Estimates from a network trained on simulations (not simulated directly)

Formula; Space group; Functional; Interband ε2 (1.25 eV)
rhombohedral BaAgAuIn; R3m; ML-r2SCAN; 17.2
rhombohedral Ba4Au3; R-3m; ML-r2SCAN; 17.8
cubic La2Cu4RuPtAu2; Im-3m; ML-r2SCAN; 28.6
cubic ScTaRu4; F-43m; ML-r2SCAN; 61
PdCu; P-6m2; ML-r2SCAN; 27.2
rhombohedral Ba2Au6InAs; R-3m; ML-r2SCAN; 24.1
rhombohedral La3In3HfTe8; R-3m; ML-r²SCAN+rVV10; 2.79
orthorhombic CaIrIn3Ga; Pmma; ML-r2SCAN; 19.0